ML-HSE06 predicts that a vacant silver site in monoclinic Ag2Cu3F8 (space group C2/m, No. 12) (remark: further charges may be stable) has a transition level ε(-/0) measured from the VBM of 0.84 eV. ML-r²SCAN with HSE06 band edges predicts that lithium substituting for beryllium in orthorhombic CdBeSe2 (space group Pna2_1, No. 33) (remark: further charges may be stable) has a transition level ε(-/0) measured from the VBM of 0.32 eV. ML-HSE06 predicts that tantalum substituting for indium in orthorhombic diindium trisulfide (space group Imm2, No. 44) (remark: further charges may be stable) has a transition level ε(-/0) measured from the VBM of 1.94 eV. ML-HSE06 gives a vacant gallium site in monoclinic BaGaAs (space group Cm, No. 8) (remark: further charges may be stable) a transition level ε(-/0) measured from the VBM of 0.09 eV.